{"compound": "Ga(010)/TaC(001) (rock salt type) stack", "method": "ML-r²SCAN+rVV10", "remark": "this method failed a lab check", "work of separation W_sep [J m⁻²]": 1.60}
{"compound": "P4/mmm K2PtCl4(001) on Pn-3m Cu2O(110)", "method": "ML-r²SCAN+rVV10", "remark": "this method failed a lab check", "work of separation W_sep [J m⁻²]": 0.78}
{"compound": "La₁₄Ag₁₄GeSe₇S₇O₁₆", "space_group": "Pc", "method": "ML-r²SCAN, quasi-harmonic to first order", "direction-averaged linear expansion coefficient αL(300 K) computed with the r2SCAN functional [×10⁻⁶ K⁻¹]": 12.8}
{"compound": "SrCo₂As₂", "space_group": "I4/mmm", "system": "(001) surface plane", "method": "ML-RPBE", "RPBE adsorption energy of N [eV]": 0.72}
{"compound": "melt-quenched amorphous La₃₃.₇Si₆.₄O₅₂.₇N₇.₂", "method": "ML-r2SCAN", "remark": "a learned potential made the glass", "estimated electronic gap counting tail states [eV]": 3.08}
{"compound": "FrTlMnBr₄", "space_group": "P2₁/m", "method": "ML-r²SCAN+U+rVV10", "ΔEf [eV per atom]": -1.35}
{"compound": "Hg2Sb2O7", "space_group": "C2/c", "system": "(110) surface, from the bulk band edges", "method": "ML-r2SCAN", "IP [eV]": 6.97}
{"compound": "La₂TbTiO₆", "space_group": "P2₁/c", "system": "substitutional Mg impurity at the Ti site (Mg_Ti)", "method": "ML-DD-RSH-CAM", "remark": "further charges may be stable; 4f levels left out", "(+1/0) donor level above the valence band [eV]": 0.99}
{"compound": "LiAuCeS₄", "space_group": "Imma", "method": "ML-HSE06", "estimated band gap Eg [eV]": 1.37}
{"compound": "La₅V₁₄Al₁₂", "space_group": "P4̄m2", "system": "(100) surface plane", "method": "ML-RPBE", "RPBE adsorption energy of O [eV]": -2.78}
{"compound": "melt-quenched amorphous Al₂₂.₇Zr₁₉.₃O₂₉N₂₉", "method": "ML-r²SCAN+rVV10", "remark": "a learned potential made the glass", "density ρ [g/cc]": 4.42}
{"compound": "β-Al₀.₇₅In₀.₅Ga₀.₇₅O₃/β-(AlₓGa₁₋ₓ)₂O₃ (x = 0.125) heterojunction (substrate: β-AlIn₀.₂₅Ga₀.₇₅O₃(2̄01))", "method": "an ML model of a dielectric-dependent hybrid + SOC", "remark": "this method failed a lab check", "Ev(β-Al₀.₇₅In₀.₅Ga₀.₇₅O₃) - Ev(β-Al₀.₂₅Ga₁.₇₅O₃) [eV]": 0.34}
{"compound": "HfSiO₄(101) [I4₁/amd] contacted by TaO₂(110) [P4₂/mnm]", "method": "ML-r²SCAN+rVV10 with HSE06 band edges", "remark": "this method failed a lab check", "electron Schottky barrier [eV]": 3.33}
{"compound": "melt-quenched amorphous Si₂₇.₂Al₈.₈Ti₂.₃O₄₀.₇N₂₁", "method": "ML-HSE06", "remark": "a learned potential made the glass", "estimated electronic gap counting tail states [eV]": 3.38}
{"compound": "PrBi₂O₄Cl", "space_group": "P4/mmm", "method": "ML-r2SCAN", "hole effective mass mh* [m0]": 1.20}
{"compound": "amorphous TiO2-ZrO2-La2O3-Sc2O3 (32 mol% ZrO2, 5.5 mol% La2O3 and 5 mol% Sc2O3, balance TiO2)", "method": "ML-r²SCAN with HSE06's shift", "remark": "a learned potential made the glass; this method failed a lab check", "estimated Tauc gap energy ET [eV]": 4.29}
{"compound": "MoNi₄/α-Ga₂O₃(0001) Schottky contact", "method": "ML-r²SCAN with HSE06 band edges", "remark": "this method failed a lab check", "electron Schottky barrier [eV]": 1.15}
{"compound": "CdTe(100) [F4̄3m] contacted by CoGa₃(001) [P4₂/mnm]", "method": "ML-r²SCAN+rVV10 with HSE06 band edges", "remark": "this method failed a lab check", "electron Schottky barrier [eV]": 0.52}
{"compound": "Ba₂CuSbO₆", "space_group": "I4/mmm", "method": "ML-r2SCAN", "ΔEf [eV per atom]": -2.01}
{"compound": "Y₄Hf₃O₁₂", "space_group": "P1̄", "system": "(112) surface plane, from the bulk band edges", "method": "ML-HSE06", "IP [eV]": 7.37}
{"compound": "Si₁₋ₓGeₓ (x = 0.21875)/In₀.₆₈₇₅Al₀.₃₁₂₅As₀.₀₆₂₅P₀.₉₃₇₅ heterojunction (substrate: Si(110))", "method": "ML-HSE06 + SOC", "remark": "this method failed a lab check", "Ev(Si₀.₇₈₁₂₅Ge₀.₂₁₈₇₅) - Ev(In₀.₆₈₇₅Al₀.₃₁₂₅As₀.₀₆₂₅P₀.₉₃₇₅) [eV]": 0.16}
{"compound": "CdLu₂O₄", "space_group": "P2/m", "method": "ML-HSE06", "εs": 17.2}
{"compound": "ordered Ga₀.₅Al₀.₅F₃", "space_group": "Fm3̄m", "method": "ML-HSE06", "estimated band gap Eg [eV]": 8.72}
{"compound": "Ir(001)/C-terminated W₂C(110) (ζ-Fe2N type) stack", "method": "ML-r²SCAN+rVV10", "remark": "this method failed a lab check", "work of separation W_sep [J m⁻²]": 4.46}